Machine-learning estimates, not calculations

| Crystal | Symmetry | Case | Functional | Remark | Result |
|---|---|---|---|---|---|
| Ag | Fm-3m | vacancy-mediated Pd diffusion, fcc, on Ag's site, paired with a vacancy of Ag | ML-predicted r2SCAN | - | migration barrier 0.74 eV |
| ceria (CeO2) | Fm-3m | first-neighbour pair formed by one Co atom in an interstitial position and Cl at a site normally held by O | ML-estimated HSE06 | shallow levels aren't counted | transition level above valence band (+3/+2) 2.16 eV |
| wurtzite ZnO | P63mc | C at a site normally held by O in the first coordination shell of the Zn interstitial | ML-HSE06 | - | complex binding energy with E_F at the valence band's top -1.67 eV |
| wurtzite AlN | - | Nb at a site normally held by Al as a nearest neighbour of the Ti_Al substitutional defect | ML-estimated HSE06 | - | association energy for Nb_Al(+1) + Ti_Al(0) → Nb_Al–Ti_Al(+1) 0.54 eV |